Estimated by a model fitted to DFT

surrogate r2SCAN+rVV10 predicts that Pnma Ni2Si(001) on Pna21 BeSiN2(010) (remark: this method failed a lab check: work of separation) has a work of separation of 2 J m-2.

surrogate r2SCAN+rVV10 predicts that YPt3 (100) deposited on HfH2 (101) has a work of separation of 4.1 J m-2.